La3Be2Al18Zn8Rh4 (space group Pm); ML-r²SCAN; C33: 183 GPa
PbCdF6 (space group R-3); ML-r²SCAN; hole effective mass mh* in the (001) plane: 3.4 m0
YRuAl3 (space group I4mm); ML-r²SCAN; product of resistivity and electron mean free path along the most favourable axis: 11.6 ×10⁻¹⁶ Ω m²
BN(0001) [P6_3/mmc]/FeSe2(101) [Pnnm]; ML-r²SCAN+rVV10 with HSE06 band edges; ΔEc (BN relative to FeSe2): 2.48 eV
Pt3Zn2Al (space group P-3m1); ML-r²SCAN; worst-axis resistivity scaling figure of merit ρ0 × λ: 9.1 ×10⁻¹⁶ Ω m²
RbNaI2O6 (space group P21/c); ML-r²SCAN shifted to the HSE06 gap; ideal solar cell efficiency η (thickness L = 0.5 μm, direct absorption): 0.0 %
Ba2AsTe4 (space group P21/m); ML-r²SCAN+rVV10; worst-axis resistivity scaling figure of merit ρ0 × λ: 608 ×10⁻¹⁶ Ω m²
Y2Pt3Si4 (space group P2_1/c); ML-r²SCAN; light transmittance τv of a 10 nm layer: 29.2 %
BaCaAgZn (space group Amm2); ML-r²SCAN; interband imaginary permittivity ε″ at 5 eV: 2.94
Ni2Rh3Pt4 (space group P4/mmm); ML-r²SCAN; wavelength of the reflectance dip: 478 nm
Tl4Ti3O8 (space group P-3m1), neutral point defect V_{Tl}, under thallium-rich conditions; ML-r²SCAN; change in total magnetic moment: 0.29 Bohr magnetons
Dy2PdGe (space group P2_1/m); ML-r²SCAN; average interband ε₂ between 800 and 2500 nm: 29.8
Ba2Mn2CuAs2O2 (space group Pm); ML-r²SCAN; compressional wave velocity: 4.50 km/s
Na2SnSiS4 (space group Pmn2_1), T = 300 K; ML-r²SCAN+rVV10; wavenumber below which vibrational modes carry 50% of the heat current: 33.3 1/cm
Cs2MnSiS4 (space group I-42m), T = 300 K; ML-r²SCAN; c-axis lattice thermal conductivity: 1.47 W/(m K)
Ta4O5CrGe2 (space group Amm2); ML-r²SCAN; μ0M: 0.004 T